Ca2Pd3Au4 (0 1 0) [No. 69]
functional: ML-r2SCAN meta-GGA
surface energy: 1.07 J/m²

Mg4Ti21Cd2N25 [No. 14]
functional: ML-r2SCAN meta-GGA
phonon-limited resistivity at 300 K: 55 μΩ cm

Ca7MgTe12O32 (0 1 -1) [No. 2], from the bulk band edges
functional: ML-HSE06 hybrid DFT
ionization energy: 6.49 eV

Ti5N4 (0 1 0) [No. 2]
functional: ML-r2SCAN meta-GGA
surface energy: 1.66 J/m²

Mg15Pt4Al [P4/mmm]
functional: ML-r2SCAN meta-GGA
plasma frequency: 5.70 eV

YCuS2(100) [Pnma] grown on TiS2(0001) [P-3m1]
functional: ML-r2SCAN+rVV10 with HSE06 band edges
valence offset (film less substrate): -0.37 eV

amorphous Si43Sn33Al24 oxide
functional: ML-r2SCAN+rVV10
remark: a learned potential made the glass
density: 3.84 g/cm³

ZnSe(110) [F-43m]/TlBiS2(10-11) [R-3m], coincidence cell 2
functional: ML-r2SCAN+rVV10
remark: this method failed a lab check
work of separation: 0.36 J/m²

Sm2GeB2O8 [No. 60]
functional: ML-r2SCAN meta-GGA
hole mass: 7.5 m_e

Pb4GeS5 [No. 79]
functional: ML-r2SCAN, averaged at 300 K, over all directions
mean hole mass: 0.209 mₑ

BaBi2B4O10 [No. 14], K_Ba
functional: ML-DD-RSH-CAM
remark: further charges may be stable
transition level above valence band (0/-1): 1.13 eV

tetragonal Zn2TiO4, Al_Zn
functional: ML-HSE06 hybrid DFT
remark: further charges may be stable
transition level above valence band (+1/0): 3.61 eV